{"formula": "Fm-3m LiF(100) on Pbam Bi2Al4O9(010), fit 2", "xc": "ML-r2SCAN+rVV10 with HSE06 band edges", "E_v(LiF) - E_v(Bi2Al4O9) [eV]": -2.79}
{"formula": "orthorhombic RuSb2(010)/rhombohedral RbNdS2(10-14) heterojunction", "xc": "ML-r2SCAN+rVV10 with HSE06 band edges", "remark": "4f levels left out", "E_v(RuSb2) - E_v(RbNdS2) [eV]": 1.06}
{"formula": "cubic SnTe(110)/rhombohedral KLaO2(10-14) heterojunction", "xc": "ML-r2SCAN+rVV10 with HSE06 band edges", "E_v(SnTe) - E_v(KLaO2) [eV]": 2.20}
{"formula": "trigonal MgI2(0001)/α-Mg3Sb2(10-11) heterojunction", "xc": "ML-r2SCAN+rVV10 with HSE06 band edges", "E_v(MgI2) - E_v(Mg3Sb2) [eV]": -3.47}
{"formula": "cubic AlP(110)/trigonal SrSb2O6(11-20) heterojunction", "xc": "ML-r2SCAN+rVV10 with HSE06 band edges", "E_v(AlP) - E_v(SrSb2O6) [eV]": 3.09}
{"formula": "tetragonal CuInSe2(110)/tetragonal HgI2(001) heterojunction", "xc": "ML-r2SCAN+rVV10 with HSE06 band edges", "E_v(CuInSe2) - E_v(HgI2) [eV]": 0.97}
{"formula": "cubic PbS(110)/trigonal BaMg2As2(0001) heterojunction", "xc": "ML-r2SCAN+rVV10 with HSE06 band edges", "E_v(PbS) - E_v(BaMg2As2) [eV]": 0.02}
{"formula": "half-Heusler ThNiSn(110)/monoclinic HfZrO4(001) [ferroelectric hafnia (100)] heterojunction", "xc": "ML-r2SCAN+rVV10 with HSE06 band edges", "E_v(ThNiSn) - E_v(HfZrO4) [eV]": 4.17}
{"formula": "cubic BaO(100)/rhombohedral Al2O3(01-12) heterojunction", "xc": "ML-r2SCAN+rVV10 with HSE06 band edges", "E_v(BaO) - E_v(Al2O3) [eV]": 0.98}
{"formula": "monoclinic HfSe3(001)/zinc-blende ScP(100) heterojunction", "xc": "ML-r2SCAN+rVV10 with HSE06 band edges", "E_v(HfSe3) - E_v(ScP) [eV]": -0.04}
{"formula": "cubic SrF2(111)/hexagonal MoSe2(0001) heterojunction", "xc": "ML-r2SCAN+rVV10 with HSE06 band edges", "E_v(SrF2) - E_v(MoSe2) [eV]": -4.12}
{"formula": "C2/c CaGa4O7(20-1) on I-42d AgAlTe2(110)", "xc": "ML-r2SCAN+rVV10 with HSE06 band edges", "E_v(CaGa4O7) - E_v(AgAlTe2) [eV]": -2.66}
{"formula": "monoclinic Nb2O5(100)/rhombohedral Al4C3(0001) heterojunction", "xc": "ML-r2SCAN+rVV10 with HSE06 band edges", "E_v(Nb2O5) - E_v(Al4C3) [eV]": -3.15}
{"formula": "cubic IrP3(100)/cubic Sc2O3(100) heterojunction", "xc": "ML-r2SCAN+rVV10 with HSE06 band edges", "E_v(IrP3) - E_v(Sc2O3) [eV]": 4.01}
{"formula": "orthorhombic SrCaSn(001)/orthorhombic SrCO3(100) heterojunction", "xc": "ML-r2SCAN+rVV10 with HSE06 band edges", "E_v(SrCaSn) - E_v(SrCO3) [eV]": 5.04}
{"formula": "pyrochlore La2Sn2O7(100)/tetragonal LaCuOSe(102) heterojunction", "xc": "ML-r2SCAN+rVV10 with HSE06 band edges", "E_v(La2Sn2O7) - E_v(LaCuOSe) [eV]": -2.64}
{"formula": "orthorhombic SrGa2Te4(010)/tetragonal AlGaAs2(112) [zincblende (110)] heterojunction", "xc": "ML-r2SCAN+rVV10 with HSE06 band edges", "E_v(SrGa2Te4) - E_v(AlGaAs2) [eV]": 0.24}
{"formula": "half-Heusler YNiSb(110)/orthorhombic Ge2ON2(110) heterojunction", "xc": "ML-r2SCAN+rVV10 with HSE06 band edges", "E_v(YNiSb) - E_v(Ge2ON2) [eV]": 3.05}
{"formula": "cubic CsBr(110)/hexagonal CuScO2(11-20) heterojunction, lattice match 3", "xc": "ML-r2SCAN+rVV10 with HSE06 band edges", "E_v(CsBr) - E_v(CuScO2) [eV]": -1.80}
{"formula": "trigonal SrMg2N2(10-11)/rhombohedral KLuS2(10-14) heterojunction", "xc": "ML-r2SCAN+rVV10 with HSE06 band edges", "E_v(SrMg2N2) - E_v(KLuS2) [eV]": 0.87}
{"formula": "cubic GaP(110)/hexagonal WSe2(0001) heterojunction", "xc": "ML-r2SCAN+rVV10 with HSE06 band edges", "E_v(GaP) - E_v(WSe2) [eV]": -0.67}
{"formula": "tetragonal Y2Ge2O7(001)/rhombohedral Bi2Te2S(0001) heterojunction", "xc": "ML-r2SCAN+rVV10 with HSE06 band edges", "E_v(Y2Ge2O7) - E_v(Bi2Te2S) [eV]": -2.48}
{"formula": "P4mm PbTiO3(100) on I4/mmm Ca4Bi2O(001)", "xc": "ML-r2SCAN+rVV10 with HSE06 band edges", "E_v(PbTiO3) - E_v(Ca4Bi2O) [eV]": -3.14}
{"formula": "I41/amd HfSiO4(110) on P41212 SiO2(001)", "xc": "ML-r2SCAN+rVV10 with HSE06 band edges", "E_v(HfSiO4) - E_v(SiO2) [eV]": -0.31}